Approximate values from a learned model for real and hypothetical materials (not calculations):

formula  symmetry  case  functional  result
C2Ti3P6O24  R3  -  ML-r2SCAN shifted to the HSE06 gap  refractive index for 589 nm light polarised normal to the c axis 1.82
TaScCa2N4  P2/m  -  ML-DFT (r2SCAN)  frequency of the most intense IR-active phonon 195 cm⁻¹
Be4Na10O9  C2  at 300 kelvin  ML-DFT (r2SCAN)  median speed of heat-carrying phonons 3.21 km s⁻¹
Sn2InLiCl6  R3  -  ML-r2SCAN+rVV10  crystal density 3.41 g/cc